Surrogate-model predictions

Formula & Functional & Remark & Separation work [J/m²] \\
\hline
I41/amd Mo2N(101) on R-3m KPrS2(10-14) & ML-predicted r2SCAN+rVV10 & this method failed a lab check: work of separation & 1.82 \\
cubic LaP(100) grown on orthorhombic PdSe2(001) & ML-predicted r2SCAN+rVV10 & - & 0.8 \\